ML-estimated mean atomic volume of Ag5La2F21 at 300 K: 15.45 Å³ per atom